Surrogate-model predictions

{"formula": "α-BeO", "case": "complex of Cl at an interstitial site and a C atom occupying an O lattice site", "xc": "ML-HSE", "remark": "shallow levels aren't counted", "transition level ε(+1/0) measured from the VBM [eV]": 3.41}